Surrogate-model predictions

HfO2 (Pca21), Au migration by the interstitial mechanism, polar orthorhombic, charge +1; ML-r2SCAN; migration barrier: 1.25 eV
α-Al2O3, complex of a single Hf atom replacing Al and one Na atom in place of a host Al atom at nearest-neighbour separation; ML-HSE06; energy gain upon Hf_Al(-1) + Na_Al(-2) → Hf_Al–Na_Al(-3): -0.31 eV